# Estimates from a network trained on simulations

With ML-r2SCAN+U, we obtain for Mo4O11 in Pc an electron effective mass of 1.3 m_e. Calculations on a LaGaO3(100)/Sr2Nb2O7(010) heterostructure with ML-r2SCAN+rVV10 with HSE06 band edges yield a valence offset (film less substrate) of 0.7 eV. Calculations on MgCuIn4 in P6/mmm with ML-r²SCAN yield a predicted band gap of 0.0 eV. Calculations on Ag6InMg in P-6m2 with ML-r²SCAN yield a predicted band gap of 0.0 eV. With ML-r²SCAN, we obtain for Zn5In5Ag2PdPt in P1 a plasma frequency of 5.8 eV. With ML-HSE06, we obtain for a-Si61Se15Te15Ge9 (remark: a learned potential made the glass) a predicted gap without tail states of 1.8 eV. Calculations on a neutral Ge vacancy in Ga3Ni2Ge3Pd4 in R-3 (Ge-rich) with ML-r²SCAN yield a formation energy of 0.8 eV. With ML-RPBE, we obtain for a (102)-oriented surface of V4MnSi3 in I4/mcm an adsorption energy of CO by RPBE of -1.9 eV. Calculations on the AlAs/InxGa1−xP (x = 0.25) heterojunction, pseudomorphic on GaAs(110) with ML-HSE06 + SOC (remark: this method failed a lab check) yield a hole barrier from the first layer into the second of -0.2 eV. With ML-r²SCAN, we obtain for the interchange of one Ga atom and one Cd atom in Cd4InGaO7 in P63/mmc (charge: 0) an energy to exchange two nearby atoms of 0.3 eV. With ML-r²SCAN, we obtain for a neutral vacant Mg site (Vac_Mg) in MgCdSi2Sb4 in I-4 (Mg-rich conditions) a formation energy of 2.4 eV. Calculations on NbSi2(10-10) deposited on Sc2Te3(001) with ML-r2SCAN+rVV10 with HSE06 band edges (remark: this method failed a lab check) yield an electron barrier of 0.2 eV. With ML-r²SCAN, we obtain for Ni-doped Ru at 400 K a free energy of segregation to grain boundaries of -0.4 eV. With ML-PBEsol, we obtain for a (100)-oriented surface of FeCoBeAl in P4mm a surface energy of 2.8 J/m2. With ML-r2SCAN+rVV10 with HSE06 band edges, we obtain for a Li2Se(110)/PbI2(0001) [4H polytype] heterostructure a valence offset (film less substrate) of 1.0 eV. Calculations on a (10-10)-oriented surface of CaZnOS in P63mc (from the bulk band edges) with ML-HSE06 yield an ionization potential of 6.0 eV. With ML-PBEsol+U, we obtain for Ba5Eu6Ta2Ru6Se21O10 in P3 (remark: without LO-TO splitting) a highest zone-center phonon of 734 cm-1. With ML-r²SCAN, we obtain for a (101)-oriented surface of FeV2B in Pnma a work function of 4.1 eV. Calculations on Fddd RuGa2(001) on Pm-3m MgAg(100) with ML-r2SCAN+rVV10 (remark: this method failed a lab check) yield a work of separation of 2.3 J/m². With ML-r2SCAN+U+rVV10, we obtain for K2VCl6 in Immm (at 300 K) an isotopically pure lattice thermal conductivity of 0.6 W/(m K). With ML-r²SCAN, we obtain for Y2CuRh2 in Immm a plasma frequency of 4.0 eV. With ML-r2SCAN+rVV10, we obtain for YH2(111)/CuAl2(110) (remark: this method failed a lab check) a work of separation of 1.7 J/m². Calculations on a-SiO2-BaO-CaO (26 mol% BaO and 20 mol% CaO, balance SiO2) with ML-r2SCAN+rVV10 (remark: a learned potential made the glass) yield a density of 3.6 g/cm³. Calculations on amorphous Co54W37P9 alloy with ML-r²SCAN (remark: a learned potential made the glass; the modulus is about 15% above a fully relaxed glass's) yield a Young's modulus of 201 GPa. Calculations on BeGaSbTe in R3m with ML-r2SCAN+rVV10 yield a mean lattice thermal conductivity with one isotope of each element at 300 K by the Boltzmann equation in r2SCAN of 40 W/(m K). Calculations on a-Si0.71B0.29O0.83N0.68 with ML-r2SCAN with HSE06's shift (remark: a learned potential made the glass; this method failed a lab check) yield a predicted Tauc gap of 5.2 eV. Calculations on the In0.1875Al0.75Ga0.0625As/InxAl1−xAs (x = 0.375) heterojunction, pseudomorphic on GaAs(001) with ML-HSE06 + SOC (remark: this method failed a lab check) yield an electron barrier from the first layer into the second of 0.0 eV. With ML-r2SCAN+rVV10, we obtain for a neutral vacant Ge site (Vac_Ge) in RhGeSe in Pna21 (Ge-rich conditions) a formation energy of 3.0 eV. With ML-r2SCAN with HSE06 band edges, we obtain for the interface between Ti3Cu4 and CdSe(0001) (remark: this method failed a lab check) an electron barrier of -0.5 eV. With ML-r2SCAN+rVV10, from the Fermi surface, we obtain for YIn2Te4 in R-3m a mean plasma frequency of 2.4 eV. With ML-r²SCAN, we obtain for Tl3Bi3SeO12 in R-3 a predicted band gap of 0.7 eV. With ML-r2SCAN+rVV10, we obtain for a-Se51As28Ga21 (remark: a learned potential made the glass) a Young's modulus of 26 GPa.